Estimates, from a fitted model

Hint: Ca$_{3}$Mn$_{2}$O$_{3.5}$Se$_{3.5}$ has an ML-estimated energy gap of 1.29 eV.
The room-temperature ML-estimated energy gap for ErV2GaO8 is approximately 3.60 eV.
If I recall correctly, K$_{2}$Cd$_{0.75}$Ca$_{0.25}$Se$_{2}$O$_{6}$ has an ML-estimated band gap of 4.92 electron volts.
ordered GeTe$_{0.75}$S$_{0.25}$ is associated with an ML-estimated band gap of 0.79 electron volts.
The tabulated ML-estimated band gap E_g of Cr$_{2}$P$_{7}$Rb$_{3}$Sn$_{3}$ is 0.26 electronvolts.
Students should remember that Bi$_{0.18}$Y$_{0.82}$VO$_{4}$ has an ML-estimated band gap of 3.24 eV.
If I recall correctly, Ca$_{0.5}$Sr$_{1.5}$ZnP$_{2}$ has an ML-estimated fundamental band gap of 2.1 electronvolts.
As for CaReO$_{3}$, its ML-estimated bandgap is 0.36 eV.
Working with Ca3AlN3? Remember its ML-estimated energy gap is 2.4 eV.
monoclinic Co(SnP)$_{3}$ [P2$_{1}$] is described by an ML-estimated fundamental gap of 0.9 electron-volts.
> what's the room-temperature ML-estimated band gap E_g of Zn3Al2P4?
0.98 eV
The room-temperature ML-estimated band gap of Li2PdO3 comes to 2.43 electron-volts.
The ML-estimated band gap of Sb$_{1.95}$Cr$_{0.05}$S$_{3}$ is generally given as 2.08 electronvolts.
GeH$_{5}$C$_{4}$I$_{3}$N$_{5}$ (room temperature) — ML-estimated band-gap energy: 2.44 eV
yeah KHoGeS4 (P212121) has an ML-estimated band gap of 3.31 eV
Typical value at room temperature, ML-estimated band gap of Yb1.9Dy0.1O3: 5.22 eV